# Machine-learning estimates for possibly hypothetical materials (not calculations)

ML-r2SCAN+rVV10 run on a-SiMgON (35.5 at.% Si, 3.1 at.% Mg, 36.2 at.% O and 25.2 at.% N) (remark: a learned potential made the glass) finished: energy of formation = -2.09 eV atom⁻¹
ML-r2SCAN+rVV10 run on amorphous In60Sb4Se20Te16 (remark: a learned potential made the glass) finished: energy of formation = -0.26 eV atom⁻¹
ML-r2SCAN+rVV10 run on a-Si-Ti-Hf-O (cation ratio Si:Ti:Hf = 64:20:16) (remark: a learned potential made the glass) finished: energy of formation = -3.14 eV atom⁻¹
ML-r2SCAN+rVV10 run on amorphous aluminum zirconium titanium oxide (Zr/(Al+Zr+Ti) = 0.37, Ti/(Al+Zr+Ti) = 0.07) (remark: a learned potential made the glass) finished: energy of formation = -3.40 eV atom⁻¹
ML-r2SCAN+rVV10 run on a-C-Sr-B-N (38 at.% Sr, 15 at.% B and 9 at.% N, balance C, mass density 2.914 g cm⁻³) (remark: a learned potential made the glass) finished: energy of formation = -0.24 eV atom⁻¹
ML-r2SCAN+rVV10 run on a-Se-Ge-S (32 at.% Ge and 19 at.% S, balance Se) (remark: a learned potential made the glass) finished: energy of formation = -0.21 eV atom⁻¹
ML-r2SCAN+rVV10 run on Mg-P-Ge metallic glass (18 at.% P and 9 at.% Ge, balance Mg) (remark: a learned potential made the glass) finished: energy of formation = -0.27 eV atom⁻¹
ML-r2SCAN+rVV10 run on a-C-H-La-O (34 at.% H, 19 at.% La and 7 at.% O, balance C, mass density 2.329 g cm⁻³) (remark: a learned potential made the glass) finished: energy of formation = -0.72 eV atom⁻¹
ML-r2SCAN+rVV10 run on a-C-Y-H (33 at.% Y and 9 at.% H, balance C, mass density 2.351 g cm⁻³) (remark: a learned potential made the glass) finished: energy of formation = -0.22 eV atom⁻¹
ML-r2SCAN+rVV10 run on a-S-Ag (31 at.% Ag, balance S) (remark: a learned potential made the glass) finished: energy of formation = 0.06 eV atom⁻¹
ML-r2SCAN+rVV10 run on a-SiAlON (30 at.% Si, 10 at.% Al, 30 at.% O and 30 at.% N) (remark: a learned potential made the glass) finished: energy of formation = -1.98 eV atom⁻¹
ML-r2SCAN+rVV10 run on amorphous Al89Y11 oxide (remark: a learned potential made the glass) finished: energy of formation = -3.31 eV atom⁻¹
ML-r2SCAN+rVV10 run on amorphous Al65B22Cu13 oxide (remark: a learned potential made the glass) finished: energy of formation = -2.86 eV atom⁻¹
ML-r2SCAN+rVV10 run on a-GeSiON (23.1 at.% Ge, 14.8 at.% Si, 34.8 at.% O and 27.3 at.% N) (remark: a learned potential made the glass) finished: energy of formation = -1.43 eV atom⁻¹
ML-r2SCAN run on Fe-B-Hf metallic glass (12 at.% B and 11 at.% Hf, balance Fe) (remark: a learned potential made the glass) finished: energy of formation = 0.03 eV atom⁻¹
ML-r2SCAN run on Mo-B-Ni-W metallic glass (26 at.% B, 8 at.% Ni and 7 at.% W, balance Mo) (remark: a learned potential made the glass) finished: energy of formation = 0.04 eV atom⁻¹